Rough figures, taken from calculations and perturbed at random.

Q: What is the approximate r²SCAN+rVV10 with HSE06 band edges E_v(film) - E_v(substrate) for the Nb₂O₅ (100) (C2/c)/LaAlO₃ (0001) (R3̄c) heterojunction? A: 0.6 eV.
Checked the approximate DFT (r2SCAN) E_seg at the most stable site for a solid solution of tellurium in platinum at a temperature of 450 K and got about -1.3 eV.
The E_seg at the most stable site obtained with approximate DFT (r2SCAN) for Si in Ag at 550 K is -0.63 eV.
System: Ge replacing Al, Ga or In at the interface of In₀.₅Al₀.₅As grown on (001) In₀.₅Ga₀.₅As (1.44×10¹⁴ atoms/cm²); functional: approximate DFT (r2SCAN); segregation energy from bulk In₀.₅Al₀.₅As: -0.12 eV.
As for C on N's site next to Li on Al's site in wurtzite AlN (P63mc) (remark: C_N–Li_Al(+2) has rearranged away from the named sites; C_N–Li_Al can rearrange into a lower defect), the association energy (positive = bound) for C_N• + Li_Al• → (C_N–Li_Al)•• with approximate PBE0 comes out at 4.10 eV.
This section concerns the SrSi₆N₈ (100) (Imm2)/Ag₃PS₄ (100) (Pmn2₁) heterojunction, whose E_c(film) - E_c(substrate) in approximate r²SCAN+rVV10 with HSE06 band edges is about 0.70 eV.
